Crystal, Symmetry, System, Functional, Remark, Result
P, Cmce, dilute Ca solute, ML-r²SCAN+rVV10, -, solution energy relative to the elemental solute -0.87 eV
LaSc3V12O36, Cm, (010) surface, ML-DFT-r2SCAN, -, specific surface energy 0.65 J/m²
AgTeTl, Pnma, "(001) facet, from the bulk band edges", ML-DFT-r2SCAN, -, VBM depth below vacuum 4.21 eV
"BaSnO3/BaZr0.25Sn0.75O3 heterojunction, pseudomorphic on CaZrO3(001)", -, -, an ML model of a dielectric-dependent hybrid + spin-orbit coupling, this method failed a lab check, valence band offset (BaSnO3 relative to BaZr0.25Sn0.75O3) -0.07 eV
TiAl on SiGe(110), -, -, ML-r²SCAN with HSE06 band edges, this method failed a lab check, barrier height ΦBn 0.51 eV
CuMnO8Se2, C2/m, -, ML-r²SCAN+U, -, valence-band hole effective mass 5.4 mₑ
Hf3Rh5/Si(111) interface, -, -, ML-r²SCAN with HSE06 band edges, this method failed a lab check, barrier height ΦBn 0.58 eV
InSe2V, C2/m, -, ML-DFT-r2SCAN, -, K0 41.3 GPa
amorphous ZnTaLaOx (Zn:Ta:La = 73:14:13), -, -, ML-r²SCAN+rVV10, a learned potential made the glass, density 6.35 g/cc
Au7Ca6GaMg, R32, -, ML-DFT-r2SCAN, -, K0 57 GPa
monolayer GaSe on TiN(100), -, -, ML-r²SCAN+rVV10, -, rigid work of separation 0.59 J/m²
amorphous TaTePOx (Ta:Te:P = 56:39:5), -, -, ML-r²SCAN with HSE06's shift, a learned potential made the glass; this method failed a lab check, estimated optical band gap Eg from the Tauc plot 4.08 eV
CuNaO6Ta2, P4_2/nmc, -, ML-DFT-r2SCAN, -, electronic dielectric constant 6.35
orthorhombic Ca3AsN(100)/cubic SiC2N4(110), -, -, ML-r²SCAN+rVV10 with HSE06 band edges, -, valence band offset (Ca3AsN relative to SiC2N4) 2.75 eV
Lu2BeS4, Fd-3m, -, "ML-r²SCAN+rVV10, quasi-harmonic to first order", -, average linear CTE at 300 K (r2SCAN) 8.3 ppm/°C
"amorphous Si–As–Sb–Te–Se (25 at.% Si, 20 at.% As, 10 at.% Sb, 18 at.% Te and 27 at.% Se)", -, -, ML-r²SCAN+D3, a learned potential made the glass, ΔEf -0.08 eV per atom
Fe2Mo, P6_3/mmc, -, ML-DFT-r2SCAN, without LO-TO splitting, highest optical phonon frequency at Γ 387 1/cm
"amorphous Si-Al-B-O-N (cation ratio Si:Al:B = 72:16:12, N/(N+O) = 0.18)", -, -, ML-r²SCAN+rVV10, a learned potential made the glass, energy of formation -2.54 eV per atom
cubic PtP2(100)/cubic MgAl2O4(111), -, -, ML-r²SCAN+rVV10 with HSE06 band edges, -, valence band offset (PtP2 relative to MgAl2O4) 2.81 eV
BeCdSe3Zn, P1, -, ML-r²SCAN+rVV10, -, formation energy per atom -0.81 eV per atom
Ge6Ni7Sc4, Im-3m, (100) facet, ML-DFT-r2SCAN, -, energy of adsorption of NH3 (r²SCAN meta-GGA) -1.31 eV
Ge5W6S24, P1, -, ML-r²SCAN+rVV10, -, valence-band hole effective mass 2.80 mₑ
AlCoRu3ScTi4, C2/m, -, ML-DFT-r2SCAN, -, K0 169 GPa
Al5Cu4O10Pd, P3m1, -, "ML-r²SCAN, from the Fermi surface", -, ⟨ωp⟩ 1.93 eV